ML estimates for known or invented materials:

| Compound | Symmetry | Theory | Vibrational free energy (298 K) [meV/atom] |
|---|---|---|---|
| Ni₂Co₃ | C2/m, monoclinic | ML-r²SCAN | 0 |
| SnZnPAs | Cc, monoclinic | ML-r2SCAN+rVV10 | -17 |
| TaMg₂N₃ | Cmc2₁, orthorhombic | ML-r²SCAN | 55 |
| ZnBeO2 | Pmn21 | ML-r²SCAN | 67 |
| RbSc2O2 | P-4 | ML-r²SCAN | 5 |
| YGe₃ | Pm3̄m, cubic | ML-r²SCAN | -49 |
| Al₂Zn₃S₆ | R3, rhombohedral | ML-r²SCAN | 6 |
| AsCu6O8 | P-1 | ML-r²SCAN | 33 |
| Zn2ZrO4 | P4322 | ML-r²SCAN | 29 |
| Ca3Mn2Ni3O10 | C2 | ML-r2SCAN+U | 42 |
| AlMgBa₂BO₆ | P1̄, triclinic | ML-r²SCAN | 49 |
| cesium hexafluoroarsenate | R3̄, rhombohedral | ML-r²SCAN | 6 |